ML-DFT-r2SCAN gives monoclinic BiMnS₂Br (space group C2/m) (for T = 300 K) a κL (isotopically pure) of 1.23 W/(m·K).
ML-r2SCAN+U gives tetragonal Ba₆Sr₃Hf₃Ti₂SnO₂₁ (space group I4mm) a hole effective mass of 2.01 m₀.